crystal	functional	remark	valence offset (film less substrate) [eV]
Cu3NbS4(100) (P-43m) grown on InP(110) (F-43m)	ML-r2SCAN+rVV10 with HSE06 band edges	-	-0.41
AlGa3N4(010) (Cm) [wurtzite (11-20)] grown on CoAl2O4(111) (Fd-3m)	ML-r2SCAN+rVV10 with HSE06 band edges	-	-0.42
Rb2Se(111) (Fm-3m) grown on SrTiO3(100) (Pm-3m)	ML-r2SCAN+rVV10 with HSE06 band edges	-	2.12
Ba3SiO5(112) (I4/mcm) grown on Sb2AsS2(20-1) (C2/m)	ML-r2SCAN+rVV10 with HSE06 band edges	-	-0.93
LiC(011) (Immm) grown on AlInAs2(001) (P-4m2) [zincblende (100)]	ML-r2SCAN+rVV10 with HSE06 band edges	-	-2.86
F-43m BN(110) on P-4m2 HgZnTe2(100) [zincblende (110)]	ML-r2SCAN+rVV10 with HSE06 band edges	-	-2.45
Nd2O3(01-11) (P-3m1) grown on Bi2S3(100) (Pnma)	ML-r2SCAN+rVV10 with HSE06 band edges	4f levels left out	-0.93
I222 Ag2BaSnS4(010) on R-3m RbYS2(10-14)	ML-r2SCAN+rVV10 with HSE06 band edges	-	0.89
I4/mmm Cs2HgO2(101) on Fd-3m Ca2Ta2O7(110)	ML-r2SCAN+rVV10 with HSE06 band edges	-	-0.31
Si(111) (Fd-3m) grown on GaAs(100) (F-43m)	ML-r2SCAN+rVV10 with HSE06 band edges	-	0.01
TiO2(101) (I4_1/amd) grown on Y2Ti2O7(100) (Fd-3m)	ML-r2SCAN+rVV10 with HSE06 band edges	-	0.06
GaP(100) (F-43m) grown on BaSe(100) (Fm-3m)	ML-r2SCAN+rVV10 with HSE06 band edges	-	1.06
CuScO2(11-20) (P6_3/mmc) grown on AlGaN2(100) (Pmc2_1) [wurtzite (11-20)]	ML-r2SCAN+rVV10 with HSE06 band edges	-	0.51
BeTe(100) (F-43m) grown on Cu3VS4(110) (P-43m)	ML-r2SCAN+rVV10 with HSE06 band edges	-	1.06
LiCl(100) (Fm-3m) grown on SrSiO3(100) (C2/c), coincidence cell 3	ML-r2SCAN+rVV10 with HSE06 band edges	-	0.01
Ta3N5(110) (Cmcm) grown on SiB3(110) (Imma)	ML-r2SCAN+rVV10 with HSE06 band edges	-	-1.05